## MgCl2 (#227)
ML-PBE0 results
remark: without LO-TO splitting
top zone-centre optical mode: 330 cm^-1

## AgNb2O6 (#60)
ML-r²SCAN results
electronic dielectric permittivity εel (r2SCAN meta-GGA): 7.2

## Mg3Al3NbSi2O14 (#127)
ML-r²SCAN results
effective mass of electrons: 4 m₀

## Y2O3 (#206), magnesium substituting for yttrium
ML-r²SCAN results
remark: further charges may be stable
(-/0) CTL above the VBM: 1.1 eV

## Cs3C14 (#12), (0 0 1)-oriented surface
ML-r²SCAN results
work function Φ: 2.3 eV

## AlAs (#216), beryllium substituting for aluminum, under the most favorable growth conditions for the defect
ML-r²SCAN with HSE06 band edges results
remark: further charges may be stable
ΔHf (EF = E_VBM + Eg/2): 0.1 eV

## Mg2VNi9 (P4/mmm), (112) surface
ML-r²SCAN results
work function Φ: 4.6 eV

## GaSiO2 (C2)
ML-r²SCAN results
electrical resistivity at 300 K: 23 uOhm cm